# Output of a DFT surrogate for materials that may not exist

According to ML-r²SCANh, Cs6Bi4O9 [No. 2] has a predicted band-gap energy of 3.59 eV.

According to ML-r²SCAN, amorphous Ga41Te23Se26S10 (remark: a learned potential made the glass) has a DC dielectric constant of 13.2.

At the ML-HSE06 with spin-orbit coupling where it matters, over all directions level, SbO(VO4) [No. 15] shows a m_e* of 1.32 m_e.

At the ML-r²SCAN level, amorphous La62Ir34Si4 (remark: a learned potential made the glass) shows a mass density of 8.93 g/cc.

At the ML-r²SCAN level, a Pd/ZnO (10-10) Schottky junction shows an interfacial energy per unit area (γ_int) of 1.47 J/m2.

According to ML-r²SCAN, the (113) surface of FeAg6Au [P4/mmm] has a WF of 4.39 eV.

At the ML-r²SCAN level, the NaPbIrCl6 (10-12) surface [No. 149] shows a surface energy of 0.23 J/m2.

At the ML-r²SCAN level, amorphous (Al2O3)0.46(SiO2)0.54 (remark: a learned potential made the glass) shows a predicted electronic band gap taking tail states into account of 4.43 eV.

At the ML-r²SCAN+rVV10 with HSE06 band edges level, a RuAl (110) contact to 1L h-BN (remark: this method failed a lab check) shows a Schottky barrier to the conduction band of 3.05 eV.

At the ML-r²SCAN+rVV10 with HSE06 band edges level, XeF2 (101) covered by Ca3SnO (100) shows a valence-band offset (film minus the substrate) of 3.39 eV.

According to ML-r²SCAN, HfCo2Au2 [P4/nmm] has a shear modulus μ of 47.4 GPa.

At the ML-r²SCAN level, the (11-20) surface of MnCr2N3 [P-62m] shows a WF of 4.38 eV.